Surrogate-model predictions

corundum (Al2O3), (Y_Al–F_i) defect complex
functional: estimated HSE06
pair binding energy for Y_Al^{•} + F_i^{•} → (Y_Al-F_i)^{••} (positive means attraction): 0.35 eV

beta-Ga2O3, (Be_Ga–Cl_i) defect complex
functional: estimated HSE06
remark: shallow levels aren't counted
donor level (+1/0) above Ev: 0.77 eV